The numbers that follow are not calculations or measurements: all are machine-learned estimates of what the specified method would give. Some random noise has been added.

The value we adopt for the ML-estimated HSE06 complex binding energy (> 0 is attractive) for neutral pair from neutral constituents of S_O–C_Ti in anatase O₂Ti is about 1.02 eV.
The pair binding energy (neutral pair from neutral constituents, energy cost of separating the pair) for the Ag-H pair (Agᵢ–Hᵢ) in cubic ZnS, according to ML-estimated HSE06, is about 0.9 eV.
The complex binding energy (neutral pair from neutral constituents, positive = bound) for the (Hᵢ + Ca_Zr) complex in zircon-type ZrSiO₄, according to ML-estimated HSE06, is 5.2 eV.
This section concerns the oxygen-magnesium pair (O_i–Mg_Sc) in C-type Sc2O3, whose association energy (positive if bound) for neutral pair from neutral constituents in ML-estimated HSE06 is 0.7 eV.
The ML-estimated HSE06 value of the binding energy (positive if they attract) (between neutral defects) for S on As's site next to interstitial S in CuAu-I ordered InGaAs2 (P-4m2, an ordered alloy) is 0.7 eV.
Within ML-estimated HSE06, the binding energy (positive if they attract) (between neutral defects) for a silver–cobalt defect pair (AgGa–CoIn) in CuAu-I ordered InGaAs2 (P-4m2, an ordered alloy) comes to 0.1 eV.
[ML-estimated HSE06] The binding energy (neutral pair relative to its separate neutral parts, positive if bound) for the nitrogen-on-S substitution next to an added zirconium atom on top of the layer in ML WS₂ is 3.81 eV.
Estimated binding energy (positive if they attract) (between neutral defects) for interstitial Cr next to interstitial F in CaF2 (Fm-3m) (ML-estimated HSE06): 6.3 eV.
Going by ML-estimated HSE06, the association energy (energy cost of separating the pair) for neutral defects for the (Na<sub>i</sub> + Te<sub>Se</sub>) complex in 2H-tungsten diselenide should be about -0.2 eV.
Going by ML-estimated HSE06, the binding energy (positive if they attract) (between neutral defects) for a vacancy of La next to interstitial Fe in rhombohedral LaAlO3 (R-3c) should be about 6.9 eV.
We report the ML-estimated HSE06 binding energy (positive if they attract) (between neutral defects) for the complex formed by the tungsten interstitial and copper incorporated on the molybdenum sublattice in 2H-MoS$_2$ as about 5.6 eV.
For a pair of adjacent defects in ML WS₂ comprising antimony at a site normally held by S and the iron-on-W substitution, the ML-estimated HSE06 neutral-pair binding energy (positive when the pair is more stable than its separate neutral parts) is 1.3 eV.
